Machine-learning estimates, not calculations

Within surrogate HSE06, a nearest-neighbor pair of Re in place of one Hf atom and a Nb atom occupying a Hf site in monoclinic HfO2 (P21/c) is found to have a pair binding energy for a Fermi level at the host's own trapped hole's level of -0.46 eV.